Estimated by a model fitted to DFT

formula, space group, system, theory, remark, result
β-gallia, -, (Mo_Ga + Ca_Ga) complex, estimated HSE06, -, binding energy Eb (energy released on pairing) for neutral pair from neutral constituents 2.9 eV
beta-Si3N4, P63/m, P on N's site next to Si on N's site, estimated HSE06, shallow levels aren't counted, (2+/3+) defect level above the top of the valence band 0.22 eV
zinc-blende aluminium arsenide, F-43m, (Ni_i + Li_Al) complex, ML-HSE06, -, binding energy Eb (energy released on pairing) for Fermi energy at the valence band edge 1.02 eV
monoclinic hafnium dioxide, P21/c, (Cr_i + Ti_Hf) complex, surrogate HSE06, -, binding energy Eb (energy released on pairing) for (Ti_Hf-Cr_i)[4+] formed from Ti_Hf[0] + Cr_i[4+] 0.64 eV